Machine-learning estimates, not calculations

BaNb₄O₆(001) [P4/mmm] with a PrB₆(111) [Pm3̄m] overlayer by ML-predicted r2SCAN+rVV10 → ideal work of separation (W_sep) 1.15 J m-2
MgI₂(0001) [P3̄m1] with an YPd₃(111) [Pm3̄m] overlayer by ML-predicted r2SCAN+rVV10 (remark: this method failed a lab check: work of separation) → ideal work of separation (W_sep) 0.48 J m-2
Nb₄N₅(001) [I4/m] with a Zr₉S₂(001) [I4₁/amd] overlayer by ML-predicted r2SCAN+rVV10 → ideal work of separation (W_sep) 3.52 J m-2
film of Sr(001) on Si-terminated 312 MAX-type Ti₃SiC₂(0001) by ML-predicted r2SCAN+rVV10 (remark: this method has passed no lab check, and failed one on pairs that react) → separation work 2.18 J m-2
ThRh₃(111) [Pm3̄m] with a Ti₃AlC(100) [Pm3̄m] overlayer by ML-predicted r2SCAN+rVV10 → ideal work of separation (W_sep) 3.8 J m-2
ZnSnSb₂(110) [I4̄2d] with a PrMg₂(110) [Fd3̄m] overlayer by ML-predicted r2SCAN+rVV10 (remark: this method failed a lab check: work of separation) → ideal work of separation (W_sep) 1.97 J m-2
I4/mmm In(110) on C2/c Pd5B2(100) by ML-predicted r2SCAN+rVV10 → ideal work of separation (W_sep) 2.77 J m-2
CaI₂(0001) [P3̄m1] with a SrRuO₃(010) [Pnma] overlayer by ML-predicted r2SCAN+rVV10 (remark: this method failed a lab check: work of separation) → ideal work of separation (W_sep) 0.45 J m-2
LaPd₃(100) [Pm3̄m] with a Cr(110) [Im3̄m] overlayer by ML-predicted r2SCAN+rVV10 → ideal work of separation (W_sep) 3.9 J m-2
Na(100) [Im3̄m] with a VTc(100) [Pm3̄m] overlayer by ML-predicted r2SCAN+rVV10 → ideal work of separation (W_sep) 1.28 J m-2
Pm-3m K3AuO(110) on Fm-3m Xe(110) by ML-predicted r2SCAN+rVV10 → ideal work of separation (W_sep) 0.15 J m-2
BaBiO₃(111) [C2/m] with a Li₂Se(110) [Fm3̄m] overlayer by ML-predicted r2SCAN+rVV10 → ideal work of separation (W_sep) 0.96 J m-2
TaSi₂(101̄0) [P6₄22] with a Cr₂AlC(0001) [P6₃/mmc] overlayer by ML-predicted r2SCAN+rVV10 → ideal work of separation (W_sep) 4.35 J m-2
Ac(100) [Fm3̄m] with a Nb₂C(100) [Pnma] overlayer by ML-predicted r2SCAN+rVV10 → ideal work of separation (W_sep) 2.43 J m-2
SrHfO₃(010) [Pnma] with a TaN(101̄0) [P6̄m2] overlayer by ML-predicted r2SCAN+rVV10 (remark: this method failed a lab check: work of separation) → ideal work of separation (W_sep) 1.95 J m-2
film of La(001) on TiSi₂(111) (C49 type) by ML-predicted r2SCAN+rVV10 (remark: this method has passed no lab check, and failed one on pairs that react) → separation work 2.57 J m-2